ML estimates for possibly hypothetical materials:

Calculations on Sr(BF4)F(100) surface in C2/c, monoclinic (from the bulk band edges) with ML-hybrid DFT (HSE06) yield an E_vac − E_VBM of 10.43 eV.